# ML estimates (not simulated directly)

ML-r2SCAN+U+rVV10 predicts that the (100) surface of CHfO3 [P4mm] has an E<sub>vac</sub> − E<sub>VBM</sub> of 6.47 eV.
ML-r2SCAN with HSE06's shift gives amorphous Nb<sub>19.8</sub>Ti<sub>10.2</sub>O<sub>70</sub> (remark: a learned potential made the glass; this method failed a lab check) a predicted Tauc gap of 4.10 eV.
ML-r2SCAN predicts that CsK<sub>2</sub>Co<sub>7</sub> [#38] has a bulk modulus B of 27.6 GPa.
ML-r2SCAN predicts that a neutral missing Zr atom (VZr) in HfTiZr<sub>2</sub> [#160] (Zr-rich) has a ΔE<sub>f</sub> of 2.30 eV.
ML-HSE06 + SOC predicts that the interface of AlP<sub>0.375</sub>As<sub>0.625</sub> with InP<sub>0.375</sub>As<sub>0.625</sub> on a (001) Al<sub>0.375</sub>Ga<sub>0.625</sub>P substrate (remark: this method failed a lab check) has a valence band offset of the first layer with respect to the second layer of -0.91 eV.
ML-r2SCAN gives Ac<sub>6</sub>Sc<sub>2</sub>FeGe<sub>2</sub>S<sub>17</sub> [#143] (temperature: 300 K) a monoisotopic lattice thermal conductivity of 1.02 W/mK.
ML-r2SCAN predicts that the (10-14) face of Co<sub>3</sub>Al<sub>3</sub>Ge [#166] has a surface formation energy of 1.82 J/m².
ML-r2SCAN predicts that amorphous Si56Al44 oxynitride with 64% N (remark: a learned potential made the glass) has a static dielectric constant of 8.7.
ML-r2SCAN predicts that the (1 1 2) face of BaZn<sub>2</sub>F<sub>6</sub> [#71] (from the bulk band edges) has an E<sub>vac</sub> − E<sub>VBM</sub> of 8.04 eV.
an ML model of a dielectric-dependent hybrid + SOC predicts that the interface of Na<sub>0.5</sub>K<sub>0.5</sub>SbO<sub>3</sub> with PbTiO<sub>3</sub> on a (001) NdScO<sub>3</sub> substrate (remark: this method failed a lab check) has a valence band offset of the first layer with respect to the second layer of -1.57 eV.
ML-r2SCAN+rVV10 predicts that RbCaLaH<sub>6</sub> [#163] has a hole effective mass of 1.48 m_0.
ML-r2SCAN+rVV10 gives Fm-3m TaC(100) on Fm-3m Au(111) (remark: this method failed a lab check) a separation work of 1.83 J/m².